# Output of a DFT surrogate (not calculations)

Y<sub>2</sub>Ru<sub>9</sub>Cu [Imma] by ML-r²SCAN → E<sub>coh</sub> 5.74 eV per atom
Zn2Cr3InNi13Au6 [P1] by ML-r²SCAN → E<sub>coh</sub> 3.87 eV per atom
SmInPaO6 [P-31c] by ML-r²SCAN → E<sub>coh</sub> 6.26 eV per atom
Cs<sub>2</sub>Mg<sub>4</sub>SnB<sub>20</sub> [C2] by ML-r²SCAN → E<sub>coh</sub> 5.18 eV per atom
TaV2Pd8 [C2/m] by ML-r²SCAN → E<sub>coh</sub> 4.88 eV per atom
Co<sub>2</sub>Ag<sub>2</sub>Cu<sub>3</sub> [I4/mmm] by ML-r²SCAN → E<sub>coh</sub> 3.73 eV per atom
Ca4BiTe7 [C2/m] by ML-r²SCAN+rVV10 → E<sub>coh</sub> 3.60 eV per atom
Te<sub>3</sub>Ir<sub>2</sub>PtSe<sub>3</sub>F<sub>12</sub> [P-4m2] by ML-r²SCAN+rVV10 → E<sub>coh</sub> 3.81 eV per atom